Surrogate-model predictions

Task: estimate the surrogate HSE06 result for calcium replacing indium paired with an indium vacancy defect (Ca(In)–Vac(In)) in indium gallium zinc oxide (space group P2/m, #10) (ordered arrangement of the alloy atoms) (remark: shallow levels aren't counted).
Answer: (+/0) charge transition level above the VBM 0.44 eV

Q: What does ML-predicted HSE06 give for C on N's site next to interstitial Ni in h-BN (space group P63/mmc) (remark: shallow levels aren't counted)?
A: The (+/0) charge transition level above the VBM is 1.98 eV.

Task: estimate the estimated HSE06 result for sulfur replacing arsenic paired with cobalt in an interstitial position (S(As)–Co(i)) in CuAu-type InGaAs2 (ordered arrangement of the alloy atoms) (remark: shallow levels aren't counted).
Answer: (2+/0) charge transition level above the VBM 0.57 eV

Q: What does surrogate HSE06 give for calcium replacing aluminum paired with potassium in an interstitial position (Ca(Al)–K(i)) in α-aluminum(III) oxide (space group R-3c, #167) (remark: shallow levels aren't counted)?
A: The (+/0) charge transition level above the VBM is 0.78 eV.

Q: What does ML-predicted HSE06 give for Ge on Si's site next to Sb on Si's site in beta-Si3N4 (space group P63/m) (remark: shallow levels aren't counted)?
A: The (+/-) charge transition level above the VBM is 3.49 eV.

Q: What does surrogate HSE06 give for boron replacing hafnium paired with sodium replacing hafnium (B(Hf)–Na(Hf)) in hafnium zirconate (space group Pc, #7) (ordered arrangement of the alloy atoms) (remark: shallow levels aren't counted)?
A: The (2-/4-) charge transition level above the VBM is 2.06 eV.

Q: What does estimated HSE06 give for C on Ga's site next to Cl on N's site in wurtzite GaN (space group P63mc) (remark: shallow levels aren't counted)?
A: The (+/0) charge transition level above the VBM is 3.06 eV.

Task: estimate the surrogate HSE06 result for zinc replacing scandium paired with chromium in an interstitial position (Zn(Sc)–Cr(i)) in C-type scandium sesquioxide (remark: shallow levels aren't counted).
Answer: (+/0) charge transition level above the VBM 3.35 eV

Q: What does estimated HSE06 give for Mn on Al's site next to Si on Al's site in wurtzite AlN (space group P63mc) (remark: shallow levels aren't counted)?
A: The (2+/+) charge transition level above the VBM is 0.78 eV.

Q: What does ML-predicted HSE06 give for tantalum replacing gallium paired with zirconium replacing gallium (Ta(Ga)–Zr(Ga)) in cubic gallium monophosphide (remark: shallow levels aren't counted)?
A: The acceptor ionization energy (0/-) is 2.11 eV.

Task: estimate the surrogate HSE06 result for rhenium replacing hafnium paired with tin replacing hafnium (Re(Hf)–Sn(Hf)) in monoclinic hafnium(IV) oxide (space group P2_1/c, #14) (remark: shallow levels aren't counted).
Answer: (3+/2+) charge transition level above the VBM 1.94 eV

Task: estimate the ML-estimated HSE06 result for beryllium replacing silicon paired with gallium replacing oxygen (Be(Si)–Ga(O)) in α-quartz silicon(IV) oxide (space group P3_221, #154) (remark: shallow levels aren't counted).
Answer: (2+/+) charge transition level above the VBM 1.77 eV

Task: estimate the ML-HSE06 result for nitrogen replacing oxygen paired with an oxygen interstitial (N(O)–O(i)) in B4 zinc monoxide (remark: shallow levels aren't counted).
Answer: (3+/+) charge transition level above the VBM 0.65 eV

Task: estimate the ML-estimated HSE06 result for Cl on Si's site next to N on Si's site in 3C-SiC (space group F-43m) (remark: shallow levels aren't counted).
Answer: (3+/2+) charge transition level above the VBM 0.62 eV

Task: estimate the estimated HSE06 result for B on C's site next to a vacancy of C in C (space group Fd-3m) (remark: shallow levels aren't counted).
Answer: (+/0) charge transition level above the VBM 0.94 eV

Q: What does ML-estimated HSE06 give for sulfur replacing oxygen paired with vanadium in an interstitial position in beta-gallium sesquioxide (space group C2/m, #12) (remark: shallow levels aren't counted)?
A: The (+/0) charge transition level above the VBM is 3.9 eV.

Task: estimate the ML-predicted HSE06 result for nitrogen in an interstitial position paired with vanadium in an interstitial position in zincblende gallium monoarsenide (space group F-43m, #216) (remark: shallow levels aren't counted).
Answer: (2+/+) charge transition level above the VBM 0.01 eV

Q: What does ML-HSE06 give for an oxygen antisite on the zirconium site paired with selenium replacing oxygen (O(Zr)–Se(O)) in monoclinic zirconium(IV) oxide (remark: shallow levels aren't counted)?
A: The (-/2-) charge transition level above the VBM is 3.29 eV.

Q: What does estimated HSE06 give for C on O's site next to Sr on Zr's site in ZrSiO4 (space group I41/amd) (remark: shallow levels aren't counted)?
A: The (4+/2+) charge transition level above the VBM is 2 eV.

Q: What does estimated HSE06 give for molybdenum replacing yttrium paired with tantalum replacing yttrium (Mo(Y)–Ta(Y)) in cubic yttrium sesquioxide (remark: shallow levels aren't counted)?
A: The acceptor ionization energy (0/-) is 4.96 eV.

Q: What does ML-estimated HSE06 give for silicon replacing beryllium paired with tungsten replacing beryllium (Si(Be)–W(Be)) in wurtzite beryllium monoxide (remark: shallow levels aren't counted)?
A: The (-/2-) charge transition level above the VBM is 8.05 eV.

Task: estimate the ML-HSE06 result for Hf on Ti's site next to Sr on Ti's site in anatase TiO2 (space group I41/amd) (remark: shallow levels aren't counted).
Answer: (+/0) charge transition level above the VBM 0.86 eV

Task: estimate the estimated HSE06 result for tellurium replacing selenium paired with titanium replacing tungsten (Te(Se)–Ti(W)) in 2H-tungsten(IV) selenide (space group P6_3/mmc, #194) (remark: shallow levels aren't counted).
Answer: acceptor ionization energy (0/-) 0.25 eV

Task: estimate the ML-predicted HSE06 result for bromine replacing oxygen paired with niobium replacing copper (Br(O)–Nb(Cu)) in cuprite (red copper oxide) (remark: shallow levels aren't counted).
Answer: (3+/+) charge transition level above the VBM 0.05 eV

Q: What does ML-predicted HSE06 give for magnesium replacing silicon paired with oxygen replacing germanium (Mg(Si)–O(Ge)) in zincblende SiGe (ordered arrangement of the alloy atoms) (remark: shallow levels aren't counted)?
A: The (-/2-) charge transition level above the VBM is 0.97 eV.

Q: What does ML-HSE06 give for carbon replacing oxygen paired with gallium replacing oxygen (C(O)–Ga(O)) in sinoite (disilicon dinitride oxide) (remark: shallow levels aren't counted)?
A: The (+/0) charge transition level above the VBM is 2.38 eV.

Q: What does estimated HSE06 give for carbon replacing oxygen paired with calcium replacing germanium (C(O)–Ca(Ge)) in tetragonal germanium(IV) oxide (remark: shallow levels aren't counted)?
A: The (2+/0) charge transition level above the VBM is 2.32 eV.

Task: estimate the surrogate HSE06 result for substitutional arsenic paired with substitutional tantalum (As(Si)–Ta(Si)) in diamond cubic elemental silicon (space group Fd-3m, #227) (remark: shallow levels aren't counted).
Answer: (2+/+) charge transition level above the VBM 0.49 eV

Task: estimate the ML-estimated HSE06 result for arsenic replacing oxygen paired with lanthanum replacing indium (As(O)–La(In)) in c-diindium trioxide (remark: shallow levels aren't counted).
Answer: (+/0) charge transition level above the VBM 2.16 eV